Estimates, from a fitted model

Each compound, then its ML-estimated fundamental band gap [eV]
In2I2SeO11 = 4.1
Ba0.9Pt0.1TiS3 = 0.39
Ca5Bi6S14 = 1.2
BeSe0.2Te0.8 = 2.8
Lu0.36Ho0.64VO4 = 3.7
Cu3NbS2.75O1.25 = 2.4
SmCrWO6 = 2.2
ZnTe0.25Se0.75 = 2.3
Cs0.2K0.8CeCdSe3 = 2.3
B0.01Al0.99Sb (F-43m) = 1.6
Y4Ti3S6O6 = 1.5
As2Se2.59S0.41 = 1.9
RbInTe2 = 1.9
RbAg5Te3 = 0.61
Ba6Li2SiSeS8 = 3.0
Si0.01Te0.01Mg0.99Se0.99 = 4.4